crystal; symmetry; system; method; remark; result
rhenium/AlGaN₂(101̄0) metal-semiconductor junction; -; -; ML-DFT (r2SCAN); -; interface energy 2.69 J/m²
BeSn2Si2O7; P-421m; -; ML-DFT (r2SCAN); -; formation energy -2.40 eV/atom
SrHfO3; Pnma; Hf and Sr on each other's sites, charge: 0; ML-DFT (r2SCAN); -; energy to exchange two nearby atoms 4.48 eV
monoclinic Al(OH)₃; P2₁/c, no. 14; (111̄) face; an ML model of the study of adsorption in HSE06+D4 (starting from r²SCAN's structures); -; adsorption energy of H by HSE06+D4 1.48 eV
triclinic WTiO₅; P1, no. 1; (131) face; ML-DFT (r2SCAN); -; ionization potential 7.81 eV
Ag₃Sn(100) grown on ScNiSb(110); -; -; ML-r²SCAN+rVV10; this method failed a lab check; work of separation 1.83 J/m²
monoclinic Ba₃Nb₂O₈; C2/m, no. 12; -; ML-hybrid DFT (HSE06); -; electronic permittivity 3.26
R-3m Bi(0001) on F-43m GaAs(100); -; -; ML-r²SCAN+rVV10; this method failed a lab check; work of separation 0.55 J/m²
La₀.₉Ga₀.₁O₁.₅/monolayer molybdenum disulfide interface; -; -; ML-r²SCAN with hybrid band edges; "a learned potential made the glass; this method failed a lab check"; electron barrier 3.70 eV
Hg₀.₅Zn₀.₅Se/ZnS₀.₀₆₂₅Se₀.₉₃₇₅ interface, (110) orientation, at the in-plane lattice constant of Al₀.₈₁₂₅Ga₀.₁₈₇₅As; -; -; ML-HSE06 with spin–orbit coupling; this method failed a lab check; electron barrier from the first layer into the second 0.99 eV
titanium trialuminide (101) grown on magnesium tantalate (101); -; -; ML-r²SCAN+rVV10; this method failed a lab check; work of separation 1.60 J/m²
amorphous Ti55Hf45 oxide; -; -; ML-r²SCAN with HSE06's shift; "a learned potential made the glass; this method failed a lab check"; predicted Tauc gap 4.15 eV